{"compound": "Al₂BiTe", "space_group": "R-3m", "method": "ML-r2SCAN", "resistivity at 300 K [μΩ cm]": 27.0}
{"compound": "Ho₃CrC₃", "space_group": "Cmcm", "method": "ML-r2SCAN", "bulk modulus [GPa]": 126}
{"compound": "junction between AlP and Hg₀.₁₈₇₅Mg₀.₈₁₂₅S₀.₇₅Se₀.₂₅ on AlP(001)", "method": "ML-HSE06+SOC", "remark": "this method failed a lab check", "electron barrier from the first layer into the second [eV]": -0.07}
{"compound": "junction between Ga₀.₅₆₂₅Al₀.₄₃₇₅N and Zn₀.₈₁₂₅Cd₀.₁₈₇₅O on GaN(0001)", "method": "ML-HSE06+SOC", "remark": "this method failed a lab check", "hole barrier from the first layer into the second [eV]": -0.47}
{"compound": "amorphous W₁₇In₈Se₂₇S₄₈ (at.%)", "method": "ML-r²SCAN+rVV10", "remark": "a learned potential made the glass", "formation energy [eV/atom]": -0.41}
{"compound": "Mg₂Ge", "space_group": "Fm-3m", "system": "Mg-site Sc, growth conditions giving the lowest defect formation energy", "method": "ML-r²SCAN with HSE06 band edges", "remark": "further charges may be stable", "formation energy with Fermi level in mid gap [eV]": 0.29}
{"compound": "amorphous Sb₂₄P₁₆Se₆₀ (at.%)", "method": "ML-r2SCAN", "remark": "a learned potential made the glass", "static dielectric constant": 20.6}
{"compound": "Ca₃In₆Ni₂Sb₄Ir₅", "space_group": "F-43m", "method": "ML-rev-vdW-DF2", "estimated band gap [eV]": 0.00}
{"compound": "Cu3Nb4O7F", "space_group": "P63mc", "method": "ML-HSE06", "energy of formation [eV per atom]": -1.98}
{"compound": "Sr₂ScTa₃O₁₁", "space_group": "P-3m1", "method": "ML-r2SCAN", "hole mass [m_e]": 2.61}
{"compound": "Te₃MoF₁₆", "space_group": "Fdd2", "method": "ML-r2SCAN", "hole mass [m_e]": 20.6}
{"compound": "Zn2Si2SbAs3", "space_group": "C2", "method": "ML-r2SCAN", "mean lattice thermal conductivity with one isotope of each element at 300 K by the Boltzmann equation in r2SCAN [W/(m K)]": 17.1}
{"compound": "amorphous Hf78Ta22 oxide", "method": "ML-r²SCAN with HSE06's shift", "remark": "a learned potential made the glass; this method failed a lab check", "estimated Tauc gap [eV]": 4.99}
{"compound": "Y₂Br₂Cl", "space_group": "C2/m", "method": "ML-r²SCAN+rVV10", "energy of formation [eV per atom]": -1.87}
{"compound": "PbPa₂MoO₈", "space_group": "Cmmm", "system": "migration of the Mo interstitial, ion charge: 2, path: the easiest", "method": "ML-r²SCAN on a learned potential's paths", "migration barrier [eV]": 1.18}
{"compound": "amorphous Si62P38", "method": "ML-r²SCAN+rVV10", "remark": "a learned potential made the glass", "Young's modulus [GPa]": 79}